ML estimates for real and hypothetical materials (not simulated directly)

* BaCdF4 [Cmcm], (110) surface, from the bulk band edges: ML-r2SCAN meta-GGA E_vac − E_VBM 7.1 eV
* Ti4Au2Ga5 [P2/m]: ML-r2SCAN meta-GGA E_form -0.4 eV per atom
* a-Ga0.43Sr0.4Hf0.17O0.812N0.382: ML-r2SCAN meta-GGA (remark: a learned potential made the glass) predicted band gap E_g including band-tail states 2.6 eV
* FrDyO2 [R-3m], N on O's site, in the growth that favours it most: ML-r2SCAN with HSE06 band edges (remark: further charges may be stable) formation energy ΔE_f with the Fermi level at the center of the bandgap 2.4 eV
* orthorhombic SrMg4Pd [Cmcm, orthorhombic]: ML-r2SCAN meta-GGA plasma frequency 4.7 eV
* tetragonal Y4NbBr3O7 [P4/mmm, tetragonal]: ML-r2SCAN meta-GGA E_form -3.2 eV per atom
* monoclinic Mo4Cr4Re4Si23(001) surface [C2, monoclinic], from the bulk band edges: ML-HSE06 hybrid DFT E_vac − E_VBM 4.4 eV
* a-Si57N25H18 (2.004 g/cc): ML-r2SCAN+rVV10 (remark: a learned potential made the glass) formation energy -0.3 eV per atom
* orthorhombic Fe3Ir13Pt3W2 [Pmmn, orthorhombic]: ML-r2SCAN meta-GGA plasma frequency 3.0 eV
* K2Se(111) [Fm-3m] on top of BiTaO4(010) [Pnna]: ML-r2SCAN+rVV10 with HSE06 band edges VBM of K2Se relative to BiTaO4 1.3 eV
* triclinic Nb(PF6)F4(120) surface [P-1, triclinic]: ML-r2SCAN+rVV10 surface energy 0.1 J/m2
* In3Se4 [P-3m1]: ML-r2SCAN meta-GGA E_form -0.6 eV per atom
* rhombohedral KMg4As3 [R-3m, rhombohedral]: ML-HSE06 hybrid DFT predicted energy gap 1.6 eV
* trigonal Sr3Mn2RhO9 [P-3m1, trigonal]: ML-HSE06 hybrid DFT predicted energy gap 0.0 eV
* Os(0001) on NaTaO3(001) (orthorhombic perovskite structure): ML-r2SCAN+rVV10 with HSE06 band edges n-type barrier height 0.6 eV
* monoclinic Ge2P2Te6 [Pc, monoclinic]: ML-r2SCAN+rVV10 electron effective mass m* 0.5 m₀
* amorphous 52.4Al2O3-38.7TiO2-8.9La2O3 (mol%): ML-r2SCAN+rVV10 (remark: a learned potential made the glass) formation energy -3.3 eV per atom
* cubic Mn6BeSn(100) surface [Pm-3, cubic]: ML-r2SCAN meta-GGA work function Φ 4.1 eV
* tetragonal VNi14Ge [P4/mmm, tetragonal], germanium vacancy diffusion, path: the easiest: ML-r2SCAN on a learned potential's paths diffusion barrier 1.6 eV
* rhombohedral Rh2S3 [R-3, rhombohedral], point defect V_S^{0}, S-rich: ML-r2SCAN+rVV10 defect formation energy 2.7 eV
* AgCo/HfO2: ML-r2SCAN meta-GGA (remark: a learned potential made the glass) work of adhesion W_ad for rigid separation 0.5 J/m2
* Li6Ba2Mg [P-3m1]: ML-r2SCAN meta-GGA rigidity modulus 6 GPa
* PbHfO3/SrSnO3 heterostructure, strained to SrSnO3 (001): an ML model of a dielectric-dependent hybrid+SOC (remark: this method failed a lab check) CBM of SrSnO3 relative to PbHfO3 -0.6 eV
* Hg0.1875Zn0.8125S0.4375Se0.5625/Si0.375Ge0.625 heterostructure, strained to ZnSe (110): ML-HSE06+SOC (remark: this method failed a lab check) CBM of Si0.375Ge0.625 relative to Hg0.1875Zn0.8125S0.4375Se0.5625 0.2 eV